Machine-learning estimates (not simulated directly).

Sr2BaAl2Ge2 (space group Immm) was studied in ML-r2SCAN, where its interband ε2 (3 eV) equals 13. K$_{2}$Ni(SeO$_{3}$)$_{2}$ (space group No. 166) was studied in ML-r2SCAN, where its zero point energy equals 59 meV/atom.